Surrogate-model predictions

[ML-HSE06] SnO2 (P42/mnm), migration of interstitial rhenium, rutile, charge +3: migration enthalpy = 1.78 eV